Estimates, from a fitted model

Columns: ML-estimated band-gap energy [eV]; ML-estimated rigidity [GPa]
ZnBi1.9V0.1O6: 1.7 56
Na₂In₂SiSe₆: 2.6 10.7
strontium lanthanum niobium oxide Sr₂LaNbO₆: 4.0 57
Mg2Al2Te0.3Se3O1.7: 3.7 24.6
Cu₂ZnSn₀.₉Si₀.₁Se₄: 1.1 25.7
Cu1.42Bi0.58O: 1.2 17.0
Te₂WS₇: 1.5 12.5
Ga₂HgS₃.₉₅O₀.₀₅: 2.9 23.0
InAs₀.₄₄Sb₀.₅₆: 0.11 25.0
CsPrEr2S5: 2.5 29.0
GaP₀.₉Sb₀.₁: 2.0 52
magnesium chromium rhodium oxide MgCr₁.₆₇Rh₀.₃₃O₄: 2.5 74
cesium silver sulfide CsAgS: 2.5 7.8
Hf0.75Zr0.25Br2.87: 0.9 10.0
Pr3PbC4N9: 2.8 36.1
LiHgPS₄: 2.9 15.1